Predictions of a model fitted to DFT for known or invented materials (not simulated directly).

Ta2Se/1L MoTe2
functional: ML-r2SCAN+rVV10 with HSE06 band edges
remark: this method failed a lab check
Schottky barrier Φn: 0.30 eV

V (110)/1L BiOI
functional: ML-r2SCAN+rVV10 with HSE06 band edges
remark: this method failed a lab check
Schottky barrier Φn: -0.63 eV

monolayer GaTe on AuAl2(111)
functional: ML-r2SCAN+rVV10 with HSE06 band edges
remark: this method failed a lab check
Schottky barrier Φn: 0.56 eV

NiSi2 (111)/1L MoTe2
functional: ML-r2SCAN+rVV10 with HSE06 band edges
remark: this method failed a lab check
Schottky barrier Φn: 0.61 eV

Ga (010)/1L WSi2N4
functional: ML-r2SCAN+rVV10 with HSE06 band edges
remark: this method failed a lab check
Schottky barrier Φn: 1.43 eV

TaSe2/1L HfSe2
functional: ML-r2SCAN+rVV10 with HSE06 band edges
remark: this method failed a lab check
Schottky barrier Φn: 0.77 eV

V (110)/1L GeSe
functional: ML-r2SCAN+rVV10 with HSE06 band edges
remark: this method failed a lab check
Schottky barrier Φn: 1.02 eV

TiS2/1L MoS2
functional: ML-r2SCAN+rVV10 with HSE06 band edges
remark: this method failed a lab check
Schottky barrier Φn: 1.61 eV

Mg (0001)/1L h-BN
functional: ML-r2SCAN+rVV10 with HSE06 band edges
remark: this method failed a lab check
Schottky barrier Φn: 2.53 eV

Cu (111)/1L WSi2N4
functional: ML-r2SCAN+rVV10 with HSE06 band edges
remark: this method failed a lab check
Schottky barrier Φn: 1.23 eV

TaSe2/1L PtSe2
functional: ML-r2SCAN+rVV10 with HSE06 band edges
remark: this method failed a lab check
Schottky barrier Φn: 1.29 eV

1T-TaSe2/1L PtS2
functional: ML-r2SCAN+rVV10 with HSE06 band edges
remark: this method failed a lab check
Schottky barrier Φn: 0.77 eV

Os (0001)/1L ZrSe2
functional: ML-r2SCAN+rVV10 with HSE06 band edges
remark: this method failed a lab check
Schottky barrier Φn: 0.39 eV

monolayer MoSi2N4 on Pb(100)
functional: ML-r2SCAN+rVV10 with HSE06 band edges
remark: this method failed a lab check
Schottky barrier Φn: 0.20 eV

graphite/1L SnSe2
functional: ML-r2SCAN+rVV10 with HSE06 band edges
remark: this method failed a lab check
Schottky barrier Φn: 0.19 eV

NbS2/1L WSi2N4
functional: ML-r2SCAN+rVV10 with HSE06 band edges
remark: this method failed a lab check
Schottky barrier Φn: 2.39 eV